# A fitted model's guesses for materials that may not exist

With ML-DFT-r2SCAN, we obtain for SrCdH4(210) (#62) a valence band maximum below the vacuum level of 5.70 eV.